| Formula | Symmetry | Method | Elastic anisotropy index Aᵁ |
|---|---|---|---|
| Ga4 Ir3 Pd1 Y2 | P4̄m2 | ML-r2SCAN | 0.55 |